Sb incorporated on the Ge sublattice (Sb_Ge) in Mg2GeS4 (space group Pnma, no. 62) was studied in an ML model of the study of a defect (r²SCAN, against HSE06's band edges, with one trapped carrier's self-interaction removed) (remark: further charges may be stable), where its E_f(defect) at EF = (EV + EC)/2 for the most favorable chemical potentials equals 0.97 eV.